Q: What does an ML model of a dielectric-dependent hybrid + spin-orbit coupling give for the junction between β-Ga<sub>0.75</sub>Al<sub>1.25</sub>O<sub>3</sub> and β-Ga<sub>2</sub>O<sub>3</sub> (substrate: β-Al<sub>0.5</sub>In<sub>0.5</sub>GaO<sub>3</sub>(010)) (remark: this method failed a lab check)?
A: The electron barrier from the first layer into the second is -1.20 eV.

Q: What does ML-r2SCAN give for amorphous Al63Se37 oxide (remark: a learned potential made the glass)?
A: The static dielectric constant is 8.2.

Task: estimate the ML-r2SCAN result for crystalline Ir3Zr on amorphous HfO2 with 7 O/nm² between them (remark: a learned potential made the glass).
Answer: unrelaxed work of separation 3.64 J/m²

Task: estimate the ML-r2SCAN+rVV10 result for ScZr<sub>3</sub>Co<sub>2</sub> intermetallic (space group Cmme).
Answer: shear modulus 43.6 GPa

Task: estimate the ML-r2SCAN result for the (010) surface of ZrPd<sub>2</sub> intermetallic (space group Immm).
Answer: work function 4.28 eV

Q: What does ML-r2SCAN give for the (201) surface of YCd3 (space group Pmmn)?
A: The work function is 3.82 eV.

Task: estimate the ML-HSE06 result for the (100) surface of cesium indium oxide (Cs<sub>8</sub>In<sub>2</sub>O<sub>7</sub>) (space group P2<sub>1</sub>/c) (from the bulk band edges).
Answer: ionization potential 2.94 eV

Q: What does ML-r2SCAN give for the Ni host with Rh solute at T = 800 K?
A: The free energy of segregation to grain boundaries is -0.24 eV.

Q: What does ML-r2SCAN give for RbNaSeO4 (space group P63)?
A: The estimated band gap is 4.58 eV.

Task: estimate the ML-r2SCAN result for the (001) surface of CdSiP2 (space group I-42d).
Answer: surface energy 1.06 J/m²

Task: estimate the ML-r2SCAN+rVV10 result for BeHg<sub>4</sub>Ge<sub>2</sub>S<sub>13</sub> (space group P-1) (remark: without LO-TO splitting).
Answer: top optical phonon 555 cm⁻¹

Q: What does ML-r2SCAN with HSE06 band edges give for the Sc<sub>i</sub> defect in bismuth scandium sulfide (Bi<sub>3</sub>Sc<sub>5</sub>S<sub>12</sub>) (space group C2/m) (in the growth that favours it most) (remark: further charges may be stable)?
A: The formation energy with Fermi level in mid gap is 0.08 eV.

Q: What does ML-r2SCAN+rVV10 with HSE06 band edges give for a PtSn(10-10) contact on MgSb<sub>2</sub>O<sub>6</sub>(101) (remark: this method failed a lab check)?
A: The electron barrier is 0.21 eV.

Task: estimate the ML-r2SCAN result for La<sub>3</sub>NiZn<sub>3</sub> intermetallic (space group P-3m1).
Answer: plasma frequency 2.88 eV

Task: estimate the ML-HSE06 result for Ra(MnF2)5(AsF6)2 (space group Fmmm).
Answer: estimated band gap 3.61 eV

Task: estimate the ML-r2SCAN result for La<sub>3</sub>Mg<sub>2</sub>Ag intermetallic (space group Cmmm).
Answer: plasma frequency 2.96 eV

Q: What does ML-r2SCAN+rVV10 give for the (0001) surface of yttrium silver scandium sulfide (Y<sub>3</sub>Ag<sub>4</sub>ScS<sub>8</sub>) (space group R-3m)?
A: The ionization potential is 5.17 eV.

Task: estimate the ML model of a learned potential result for amorphous Al60Si30Ti10 oxide.
Answer: density 2.72 g/cm³

Q: What does ML-r2SCAN with HSE06 band edges give for the Si<sub>Ga</sub> defect in GaAsO<sub>4</sub> (space group P3<sub>1</sub>21) (remark: further charges may be stable)?
A: The transition level above valence band (+1/0) is 4.91 eV.

Q: What does ML-r2SCAN give for the TiONi(10-11) surface (space group P-62m)?
A: The surface energy is 1.61 J/m².

Q: What does ML-r2SCAN+rVV10 give for Rb3YPu2S6 (space group P2)?
A: The estimated band gap is 0.64 eV.

Task: estimate the ML-r2SCAN on a learned potential's paths result for chromium diffusion via vacancies in tetragonal Cr<sub>5</sub>Si<sub>3</sub> (path: the easiest).
Answer: migration barrier 1.54 eV

Q: What does ML-r2SCAN+rVV10 with HSE06 band edges give for MoS<sub>2</sub> monolayer/PdBi<sub>2</sub> (remark: this method failed a lab check)?
A: The electron barrier is 0.24 eV.

Task: estimate the ML-r2SCAN result for ZnSi<sub>3</sub>/HfO<sub>2</sub> (remark: a learned potential made the glass).
Answer: unrelaxed work of separation 1.93 J/m²

Q: What does ML-r2SCAN and r2SCAN+rVV10 give for calcium lanthanum silver selenide (Ca<sub>2</sub>LaAgSe<sub>4</sub>) (space group P2/m)?
A: The static permittivity is 18.1.

Q: What does ML-r2SCAN+rVV10 give for the (101) surface of LiV2Te4 (space group Imma)?
A: The work function is 4.77 eV.

Q: What does ML-r2SCAN give for the (01-18) surface of Y4MgZnAl2 (space group R-3m)?
A: The surface energy is 1.18 J/m².

Q: What does ML-r2SCAN give for a-B<sub>0.53</sub>Si<sub>0.37</sub>Li<sub>0.1</sub>O<sub>1.585</sub> (remark: a learned potential made the glass)?
A: The static dielectric constant is 4.04.

Q: What does ML-r2SCAN+rVV10 give for amorphous Si47Hf43Ge10 oxynitride with 39% N (remark: a learned potential made the glass)?
A: The Young's modulus is 135 GPa.

Task: estimate the ML model of the study of adsorption in HSE06 (starting from r2SCAN's structures) result for the (001) surface of Ag5SnSe2 (space group I4/mmm).
Answer: adsorption energy of O by HSE06 2.37 eV

Task: estimate the ML-r2SCAN result for a-Nb<sub>0.46</sub>Ti<sub>0.37</sub>Ba<sub>0.11</sub>Zr<sub>0.06</sub>O<sub>2.12</sub> (remark: a learned potential made the glass).
Answer: static dielectric constant 24.9

Task: estimate the ML-r2SCAN result for an isolated Ca solute atom in Ag (space group Fm-3m).
Answer: heat of solution from its element -0.38 eV